Surrogate-model predictions

ML-predicted HSE06 predicts that one P atom in place of a host Zr atom with one C atom in place of a host O atom as its nearest neighbour in monoclinic ZrO2 (remark: shallow levels aren't counted) has a (+7/+5) level measured from the valence band maximum of 1.78 eV.
surrogate HSE06 predicts that Sn occupying one B site and one Al atom in place of a host B atom side by side in h-BN (P63/mmc) (remark: shallow levels aren't counted) has a -1/-2 ionization level above the VBM of 5.46 eV.
ML-predicted hybrid DFT (HSE06) gives Ag on Ti's site next to interstitial vanadium (V, which isn't a vacancy) in rutile TiO2 (P42/mnm) (remark: shallow levels aren't counted) an acceptor ionization energy (0/-) of 2.17 eV.
surrogate HSE06 predicts that a S_O substitution paired with S at an O site in litharge-type SnO (remark: shallow levels aren't counted) has a +1/0 charge-state transition energy above the VBM of 0.16 eV.